crystal & space group & system & theory & remark & result \\
\hline
hafnium (Hf) & P6_3/mmc & dilute limit of Au doping & ML-r²SCAN & - & heat of solution from its element -0.46 eV \\
I-42m Cu2CdSiTe4(001) on Pca21 Bi2MoO6(110) & - & - & ML-r²SCAN+rVV10 with HSE06 band edges & - & valence offset (film less substrate) 2.51 eV \\
KBaAsO4 & Pnma & - & ML-r²SCAN & - & shear modulus 25.6 GPa \\
Nb3Mg in contact with amorphous Al2O3 & - & - & ML-r²SCAN & a learned potential made the glass & unrelaxed work of separation 1.95 J/m² \\
CaAcPt2 & Fm-3m & - & ML-r²SCAN & - & energy of formation -1.05 eV/atom \\
NbNi2S3 & P21/m & (100) surface & ML-r²SCAN+rVV10 & - & surface energy 0.22 J/m2 \\
CoMo2O2(VO4)2 (01-1) surface & P1 & - & ML-r²SCAN+U & - & surface energy 0.66 J/m2 \\
MoIr & Pmma & one iridium and one molybdenum atom with their lattice sites swapped, charge: 0 & ML-r²SCAN & - & energy to exchange two nearby atoms 1.37 eV \\
GaNb4S8 & R3m & neutral S monovacancy (V_S), S-rich & ML-r²SCAN & - & defect formation energy 3.24 eV \\
MgSe & Fm-3m & interstitial H & an ML model of the study of a defect (r²SCAN+rVV10, against HSE06's band edges, with one trapped carrier's self-interaction removed) & further charges may be stable & defect's formation energy in mid-gap, under the growth that favours it 2.16 eV \\
Mg (0001)/1L-SnS2 & - & - & ML-r²SCAN+rVV10 & - & unrelaxed work of separation 7.94 J/m² \\
RbSi2P3 & P6_2 & neutral P monovacancy (V_P), P-rich & ML-r²SCAN+rVV10 & - & defect formation energy 2.20 eV \\
LiZn8Ga21Te40 & P-4 & - & ML-HSE & - & estimated band gap 1.64 eV \\
Ca3Mg2As2S2 & P2_1/m & - & ML-GW (G0W0 from HSE06) & - & estimated band gap 2.69 eV \\
SrIrF6 (01-1) surface & P-1 & from the bulk band edges & ML-r²SCAN & - & ionization energy 7.27 eV \\
amorphous indium titanium hafnium tellurium oxide (Ti/(In+Ti+Hf+Te) = 0.25, Hf/(In+Ti+Hf+Te) = 0.12, Te/(In+Ti+Hf+Te) = 0.09) & - & - & ML-r²SCAN with HSE06's shift & a learned potential made the glass; this method failed a lab check & estimated Tauc gap 3.63 eV \\